Machine-learning estimates, not calculations

[ML-HSE06] 4H-SiC, Bi occupying one C site immediately neighbouring one C atom in place of a host Si atom: reaction energy gain for Bi_C(0) + C_Si(0) → Bi_C–C_Si(0) = 2.13 eV
[ML-predicted HSE06] monoclinic HfO2 in P21/c, Re_Hf-Fe_i complex: binding energy with the Fermi level at the host's own trapped hole's level = -3.44 eV
[estimated HSE06] wurtzite GaN in P63mc, Cl_N-Si_Ga complex: binding energy (positive if they attract) (Fermi level at the valence band's top) = -1.36 eV
[estimated HSE06] InGaZnO4 in P2/m, Mg_In-Sr_Ga pair, an ordered alloy: binding energy (positive if they attract) (Mg_In(0) + Sr_Ga(+1) → Mg_In–Sr_Ga(+1)) = 0.63 eV
[estimated HSE06] α-Al2O3, C in place of one O atom paired with an extra, interstitial Na atom: binding energy (positive if they attract) (C_O(+6) + Na_i(+1) → C_O–Na_i(+7)) = -1.94 eV
[surrogate HSE06] diamond-cubic Ge in Fd-3m, Bi_Ge-K_Ge complex: binding energy (positive if they attract) (between neutral defects) = 1.29 eV
[surrogate HSE06] zincite (ZnO), extra F atom between lattice sites with a vacant Zn site as its nearest neighbour: binding energy (positive if they attract) (Fermi level at the conduction band's bottom) = -0.49 eV
[ML-HSE06] HfZrO4 in Pc, 1NN complex of the Si_Hf substitutional defect with substitutional As on the O site, an ordered alloy: fixed-charge binding energy for As_O(-1) + Si_Hf(0) → As_O–Si_Hf(-1) = 1.52 eV